Approximate values: calculated results with some random noise added.

Our approximate r2SCAN (VASP, relaxed) estimate of the segregation energy from the bulk for the S dopant occupying Si site 3 in plane 1 of an amorphous Ti0.50Si0.50 contact to Si (6 Ti and 2 Si nearest neighbors, sample 11) is about -2.7 eV.
Approximate r2SCAN+rVV10 with HSE06 band edges predicts the hole barrier from the lower sheet into the upper for a bilayer with GeH on top of HfSe2 (remark: unreliable, as it has next to no gap; this method failed a lab check: barrier for holes) to be -0.74 eV.
In the case of interstitial Au (Au_i) diffusion in bulk 2H-tungsten disulfide (singly positive) (remark: r2SCAN's barrier changed by -0.10 eV from the smaller supercell to the larger, so it may not be converged in the cell's size), the migration barrier (within the (0 0 1) plane) from approximate DFT (r2SCAN) is 0.36 eV.
The approximate DFT (r2SCAN) functional places the segregation energy per defect for a Σ27(115) grain boundary in Cu with S in hole 1 at about -0.3 eV.
Note on a vacant O site next to a vacant O site (Va_O–Va_O) in zircon-type hafnium silicate: metastable transition level above valence band (+3/+2) with approximate DFT (r2SCAN) is about 1.5 eV.
The short answer is that the approximate hybrid DFT (HSE06) transition level above valence band (+3/+1) for Si on the Hf site next to N on the O site (Si_Hf–N_O) in hafnon (hafnium silicate) is about 2.49 eV.
For the hole barrier of a Ti5Si3 (10-10) contact to As2Te3 (001) (remark: this method failed a lab check: a barrier's change between two metals on one substrate), approximate r2SCAN+rVV10 with HSE06 band edges yields 0.02 eV.
The entry for interstitial Cl at the AlAs/GaAs(001) interface (1.56×10¹⁴ per cm²) records the approximate hybrid DFT (HSE06) shift of the band offsets (AlAs less GaAs) as 0.06 eV.
This section concerns Be on Al's site next to C on N's site in wurtzite AlN (P63mc), whose binding energy (positive if they attract) (Be_Al(-1) + C_N(0) → Be_Al–C_N(-1)) in approximate PBE0 is 0.69 eV.
The approximate r2SCAN (VASP, relaxed) prediction for the segregation energy from the bulk of the P-doped a-Ti0.33(Si,Ge)0.67/Si0.5Ge0.5 contact (sample 4, dopant on Ge site 4 in plane 3, next to 1 Ti, 1 Ge and 3 Si) is -0.2 eV.
For SrVO3 on Si (100) (remark: this method failed its lab check), the hole barrier expected from approximate r2SCAN with HSE06 band edges is 0.69 eV.
The approximate DFT (r2SCAN) data give the vacancy formation energy for Au migration by the vacancy mechanism in Nb (Im-3m, bcc, on Nb's site, paired with a vacancy of Nb) as 2.9 eV.
